| crystal | space group | method | remark | result |
|---|---|---|---|---|
| amorphous Si58La24B13K5 oxide | - | ML-r²SCAN with HSE06's shift | a learned potential made the glass; this method failed a lab check | predicted Tauc bandgap E_g 6.54 eV |
| Fm-3m Rh(110) on I4/mmm Sr3Ti2O7(001) | - | ML-r²SCAN+rVV10 with HSE06 band edges | this method failed a lab check | electron barrier height 0.58 eV |
| rhombohedral CdCl2(0001)/trigonal CdAs2O6(10-10) heterostructure | - | ML-r²SCAN+rVV10 with HSE06 band edges | - | hole barrier from CdCl2 into CdAs2O6 1.46 eV |
| MgBaO2 | P3121 | ML-r²SCAN, averaged at 300 K, over all directions | - | average hole effective mass 6.8 mₑ |